Estimates for ideal, clean interfaces

Formula	Method	Work of separation [J/m²]
cubic lithium sulfide (111) deposited on corundum-type Mg₄Nb₂O₉ (0001)	surrogate r2SCAN+rVV10	1.11